ML estimates for materials that may not exist

crystal, method, remark, formation energy [eV/atom]
"amorphous SiYTiOxNy (Si:Y:Ti = 58:37:5, O:N = 82:18)", ML-DFT-r2SCAN, a learned potential made the glass, -2.90
amorphous Si61Al39 oxynitride with 35% N, ML-DFT-r2SCAN, a learned potential made the glass, -2.25
"amorphous TeMgOxNy (Te:Mg = 84:16, O:N = 82:18)", ML-DFT-r2SCAN, a learned potential made the glass, -1.41
amorphous Al0.39Mg0.37Si0.24O1.435, ML-DFT-r2SCAN, a learned potential made the glass, -3.00
amorphous Sb46Ga42Ta12 oxide, ML-DFT-r2SCAN, a learned potential made the glass, -2.13
amorphous La0.41Al0.34Si0.25O1.625, ML-DFT-r2SCAN, a learned potential made the glass, -3.36
amorphous Si53Al31La16 oxynitride with 6% N, ML-DFT-r2SCAN, a learned potential made the glass, -2.99
amorphous La67Si33 oxynitride with 24% N, ML-DFT-r2SCAN, a learned potential made the glass, -2.93
amorphous Ge37As15S30Se18, ML-r2SCAN+D3, a learned potential made the glass, -0.12
"amorphous TeMgOxNy (Te:Mg = 71:29, O:N = 78:22)", ML-DFT-r2SCAN, a learned potential made the glass, -1.51
amorphous As0.18Sb0.33Se0.49, ML-r2SCAN+D3, a learned potential made the glass, -0.10
amorphous Ta46Mg43Si11 oxide, ML-DFT-r2SCAN, a learned potential made the glass, -2.97
amorphous Mg0.54Si0.27Ta0.19O1.555, ML-DFT-r2SCAN, a learned potential made the glass, -2.95
amorphous Ga0.09Ge0.41Te0.1Se0.4, ML-r2SCAN+D3, a learned potential made the glass, -0.16
amorphous Ge0.13S0.87, ML-r2SCAN+D3, a learned potential made the glass, -0.06
non-crystalline Ge₄Se₁₆Si₁₁Te₆₉, ML-r2SCAN+D3, a learned potential made the glass, 0.01
amorphous Ga0.13As0.23S0.64, ML-r2SCAN+D3, a learned potential made the glass, -0.22
amorphous Ga0.11Se0.89, ML-r2SCAN+D3, a learned potential made the glass, -0.07
"amorphous SiLaOxNy (Si:La = 75:25, O:N = 70:30)", ML-DFT-r2SCAN, a learned potential made the glass, -2.51
amorphous Ge0.07As0.33Sb0.19Te0.26S0.15, ML-r2SCAN+D3, a learned potential made the glass, 0.02
amorphous Sr0.63Si0.37O1.37, ML-DFT-r2SCAN, a learned potential made the glass, -3.17
"amorphous SiLaAlOxNy (Si:La:Al = 80:13:7, O:N = 91:9)", ML-DFT-r2SCAN, a learned potential made the glass, -2.83
amorphous As0.39Sb0.26Se0.35, ML-r2SCAN+D3, a learned potential made the glass, -0.02
amorphous Sb12As13Se75, ML-r2SCAN+D3, a learned potential made the glass, -0.01